Estimated by a model fitted to DFT

1. monoclinic HfO2, single Ba atom replacing Hf and an interstitial C atom on neighbouring sites: ML-predicted HSE06 binding energy evaluated at mid-gap 2.82 eV
2. GaN, diffusing Re interstitials carrying total charge +1, wurtzite: ML-r2SCAN long-range migration barrier 1.55 eV
3. alpha-Al2O3 [R-3c], first-neighbour pair formed by an interstitial Fe atom and the W-on-Al substitution: ML-estimated HSE06 (remark: shallow levels aren't counted) charge transition level (-2/-3) below the conduction band minimum 0.26 eV
4. fluorite CaF2, Ni_i defect paired with the Co interstitial at nearest-neighbour distance: surrogate HSE06 (remark: shallow levels aren't counted) position of the -1/-2 level above the VBM 9.3 eV
5. Si-I, palladium on a lattice site neighboring an interstitial vanadium atom: ML-predicted DFT-HSE06 pairing energy (p-type limit, EF = Ev, > 0 is attractive) 0.46 eV
6. bixbyite In2O3, Hf_In substitution paired with yttrium at an indium site: estimated HSE06 binding energy (positive if they attract) (Fermi level at the conduction band's bottom) 0.07 eV
7. α-quartz SiO2 [P3221], Na_i interstitial beside strontium replacing a silicon atom: ML-predicted HSE06 (remark: shallow levels aren't counted) transition level above valence band (0/-1) 2.37 eV
8. ZnTe [F-43m], W(i)(0), zinc-blende: surrogate HSE06 migration barrier 1.19 eV
9. 4H-SiC, complex of the Ge-on-Si substitution and a single Br atom replacing C at nearest-neighbour separation: ML-HSE06 (remark: shallow levels aren't counted) thermodynamic charge transition level (0/-1) from the valence band 2.84 eV
10. Ga2O3, +1 state of P_O–V_O pair, β-phase: estimated HSE06 migration barrier 2.49 eV
11. monoclinic ZrO2, Si_O-Y_Zr pair: ML-estimated HSE06 complex binding energy with E_F at the conduction band's bottom -0.49 eV
12. GaP, Be interstitial in charge state +2, zinc-blende: ML-predicted r2SCAN diffusion barrier 0.73 eV
13. diamond-cubic Ge [Fd-3m], Ga_Ge-Te_Ge complex: ML-HSE06 E_B (neutral) 1.58 eV
14. Hf0.5Zr0.5O2 in hafnia's polar orthorhombic form, with Hf and Zr in alternate (001) planes, B on Zr's site next to Y on Hf's site: estimated HSE06 fixed-charge binding energy for B_Zr(+1) + Y_Hf(-1) → B_Zr–Y_Hf(0) 1.27 eV
15. 2H-MoS2 [P63/mmc], Ag_Mo substitution paired with substitutional F on the S sublattice: ML-estimated HSE06 (remark: shallow levels aren't counted) transition level above valence band (0/-1) 0.44 eV
16. rutile SnO2, C_O-Fe_i complex: ML-HSE06 binding energy when E_F lies at the valence band's top -3.58 eV
17. wurtzite AlN, Ga substituting for Al directly beside a single Li interstitial: surrogate HSE06 (remark: shallow levels aren't counted) ε(+1/-1) referenced to the valence band edge 5.27 eV
18. rock-salt MgO, Ti at a site normally held by Mg and one Cu atom in an interstitial position on neighbouring sites: ML-HSE06 (remark: shallow levels aren't counted) ε(+4/+3) above the valence band maximum 1.57 eV
19. YF3 [Pnma], diffusing Sb interstitials [+5], orthorhombic: ML-predicted r2SCAN migration barrier 2.51 eV
20. 2H-WSe2 [P63/mmc], Mo occupying one W site immediately neighbouring In occupying one W site: ML-estimated HSE06 (remark: shallow levels aren't counted) 0/-1 level below the conduction band minimum 1.2 eV